Estimates for ideal, clean interfaces

At the ML-r²SCAN+rVV10 level, a film of hexagonal Ru(10-10) on hexagonal Ni3N(10-11) shows a separation work of 5.11 J m-2.
At the ML-r²SCAN+rVV10 level, a film of cubic Fe(100) on cubic ThRh3(100) shows a separation work of 5.47 J m-2.